amorphous 47.7Al₂O₃-19.3B₂O₃-16.5Na₂O-16.5TiO₂ (mol%) was studied in ML-r2SCAN with HSE06's shift (remark: a learned potential made the glass; this method failed a lab check), where its predicted Tauc gap equals 4.59 eV.
double-layer Pb₂PdI₆ was studied in ML-r2SCAN+rVV10 (remark: this method failed a lab check), where its work of separation W_sep equals 0.230 J/m^2.
Within ML-r2SCAN+rVV10, a-Hf₀.₈₆B₀.₁₄O₀.₈₀₉N₀.₇₄₇ (remark: a learned potential made the glass) is found to have a formation energy per atom (E_form) of -2.60 eV atom⁻¹.
TiIrPdCu in F4̄3m, no. 216 was studied in ML-DFT-r2SCAN, where its B_0 equals 220 GPa.